Surrogate-model predictions

We ran surrogate r2SCAN+rVV10 on C2/m Nb6C5(11-1) on 4H SiC(10-10) (remark: this method failed a lab check: work of separation) and found that its interface separation energy is 3.57 J m⁻².
We ran surrogate r2SCAN+rVV10 on Pt(111) on Zr-ended CaZrO3(010) (orthorhombic perovskite structure) (remark: this method failed a lab check: a work of adhesion's change between two substrates) and found that its work of interfacial separation per unit area is 1.49 J m⁻².
When Au(001) on ZrSiO4(100) (zircon structure) is calculated with surrogate r2SCAN+rVV10 (remark: this method failed a lab check: a work of adhesion's change between two substrates), the work of interfacial separation per unit area is 0.71 J m⁻².
We ran surrogate r2SCAN+rVV10 on hexagonal MnBi(10-10) covered by tetragonal MoSi2(101) and found that its interface separation energy is 1.61 J m⁻².